Estimates, from a fitted model

For each compound: ML-estimated formation enthalpy [eV/atom]; ML-estimated volume modulus [GPa]; ML-estimated thermal conductivity [W m⁻¹ K⁻¹]; ML-estimated fusion temperature [K]
AlPS3 -0.77 27.0 3.1 856
CoBi2 0.08 78 1.8 893
Eu3FeO6 -3.05 148 3.9 2115
Li3Sn2 -0.37 32.0 20 897
CeCuGa -0.48 68 4.6 1160
GdIr -0.70 115 20 2007
LiRb2LaCl6 -2.46 20.6 0.76 949
tetragonal Mn3P2 (trimanganese diphosphide) [I4/mmm] -0.55 105 5.8 1401
RbMg2F5 -3.66 54 3.0 1298
Sn2Rh3 -0.49 172 15 1632
GdY -0.09 39.6 9 1532
hexagonal GeC (germanium carbide) [P6_3mc] 0.12 197 440 1992
HfCo2Ge -0.59 185 17 1854
KLi2F3 -3.14 46.7 4.3 1029
P6S13 -0.28 11.9 4.1 616
orthorhombic Mn2PbSe4 [Pbam] -0.60 38.9 1.0 1102
TmSbO4 -2.72 166 5.5 2025
CaRuF6 -2.78 12.5 1.7 855
CeIn2 -0.57 60 6.7 1540
F14Na5Sb3 -2.68 26.8 1.2 708
ZnMoO3.99S0.01 -1.95 84 2.1 1329
orthorhombic Ba2Nd2O5 [Ima2] -3.34 96 1.4 2140
Ti5Mo -0.03 119 14 1631
tetragonal K0.96NaLi0.04O [P4/nmm] -1.40 38.8 2.1 996
orthorhombic Fe2SiO5 [Pnma] -2.21 159 7.1 1670
MnSn3 -0.06 57 10 796
Nb5Rh8 -0.48 240 15 1920
KGe3 -0.15 30.9 5.7 753
Rb2ScAgF6 -3.16 48.4 1.1 1104
Ho6Cd23 -0.28 60 34 1071
Ge5Sc3 -0.70 93 17 1369
monoclinic Mn6Cl4O2 [P2_1/c] -1.39 45.1 2.5 1154